Surrogate-model predictions

surrogate HSE06 gives the Na-Zr pair (NaGe–ZrGe) in rutile germanium dioxide [P4_2/mnm] (remark: shallow levels aren't counted) an E(+1/0) - E_VBM of 0.53 eV.
surrogate HSE06 gives the Cu-N pair (Cu_i–N_i) in 4H-silicon carbide (remark: shallow levels aren't counted) an E(+2/+1) - E_VBM of 0.35 eV.
ML-estimated HSE06 predicts that the B-La pair (BGa–LaIn) in IGZO (InGaZnO4) [P2/m] (chemically ordered alloy) (remark: shallow levels aren't counted) has an E(+1/0) - E_VBM of 0.43 eV.
estimated HSE06 predicts that P on Te's site next to Ti on Cd's site in zinc-blende CdTe [F-43m] (remark: shallow levels aren't counted) has an E(+1/0) - E_VBM of 1.13 eV.
ML-estimated HSE06 predicts that Si on B's site next to W on B's site in BN [F-43m] (remark: shallow levels aren't counted) has an E(+3/+2) - E_VBM of 1.76 eV.
ML-predicted HSE06 gives the Ca-Ti pair (CaHf–TiHf) in polar orthorhombic hafnium oxide [Pca2_1] (remark: shallow levels aren't counted) an E(0/−2) - E_VBM of 1.26 eV.
ML-predicted HSE06 predicts that the C-Ge pair (CHf–GeZr) in ordered Hf0.5Zr0.5O2 [Pc] (chemically ordered alloy) (remark: shallow levels aren't counted) has an E(+3/+2) - E_VBM of 0.64 eV.
ML-predicted HSE06 gives the In-Pd pair (InSi–PdSi) in diamond cubic silicon [Fd-3m] (remark: shallow levels aren't counted) an E(0/−1) - E_VBM of 0.76 eV.